Please note that all values here are machine-learned estimates of the indicated method's results, not actual calculations or measurements. Some random noise has been added.

For the neutral-state binding energy of the nearest-neighbour pair of Be at a site normally held by Ga and the Cl interstitial in GaAs, ML-predicted HSE06 yields 1.42 eV.
In the ML-predicted r2SCAN description of an interface between ScGe and Ge(001) containing a substitutional N atom (remark: an idealized interface), the segregation energy (energy change on moving the dopant from inside the semiconductor to its most stable interface site) is -3.4 eV.
Modelling Cu(111) in contact with tugarinovite-type MoO2(010) across an interface containing Si at 1/2 monolayer coverage (remark: this method has passed no lab check, and failed one on pairs that react) with ML-predicted r2SCAN+rVV10, one finds that the work of separation (relaxed, with the impurity staying on whichever surface gives the lower energy) is 1.8 J/m2.
If ML-predicted r2SCAN is used for As on a host lattice site at the buried interface of Hf5Si3-covered Si(111) (remark: an idealized interface), the resulting segregation energy (minimum dopant energy over interface sites minus its energy within the semiconductor) is -1.5 eV.
Density functional theory with ML-predicted HSE06 puts the neutral-state binding energy for a pair of adjacent defects in zinc-blende ZnTe comprising an extra Pd atom between lattice sites and the V_Zn defect at 2.9 eV.
This section concerns SiGe with the Cu-on-Si substitution sitting right next to Au occupying one Si site, whose neutral-state binding energy in ML-predicted HSE06 is 0.1 eV.
According to ML-predicted HSE06, the neutral-pair binding energy for the S-on-O substitution and an interstitial Ni atom in adjacent positions in the rutile GeO2 lattice equals about 0.62 eV.
In the case of MoC(10-11) (tungsten carbide structure) coated with K(110), with 2/3 ML of H at the boundary (remark: not checked against measurements), the film-substrate work of separation (including relaxation, with the impurity remaining on the surface where it is more stable) from ML-predicted r2SCAN is about 0.7 J/m2.
For the binding energy of the added interstitial for the defect in silicon made by adding the Hf_i defect to a vacancy decorated with one Ga on adjacent substitutional sites (remark: all defects neutral), the ML-predicted HSE06 value is 3.5 eV.
For reference, the ML-predicted r2SCAN solute segregation energy (energy with the dopant at its preferred interface site less that with it in the semiconductor) for CaGe on Ge(001) with Te substituting for Ge at the interface (remark: an idealized interface) is -2.62 eV.
The work of adhesion (energy per area to part the interface into relaxed surfaces, leaving the impurity where the energy is lower) obtained with ML-predicted r2SCAN+rVV10 for Cr(110) on SiO2(101) (α-cristobalite structure) with a sheet density of 5.7e14 B atoms per cm² where the two meet (remark: this method failed a lab check: a work of adhesion's change between two substrates) is about 0.3 J/m².
In this work, the interstitial trapping energy (energy before capture minus energy after, neutral charge states throughout) for the dopant-decorated vacancy Bi2V in germanium after capturing Cr at an interstitial site at the ML-predicted HSE06 level is 1.86 eV.
In the case of a defect pair in C (Fd-3m) with Sc substituting for C next to substitutional Mn on the C site, the pair binding energy (neutral charge states, negative if unbound) from ML-predicted HSE06 is 0.88 eV.
Note that the ML-predicted HSE06 binding energy (neutral pair relative to its separate neutral parts, positive if bound) for the nearest-neighbour configuration of the O_Se substitutional defect and one As atom in place of a host Se atom in ZnSe is 0.2 eV.
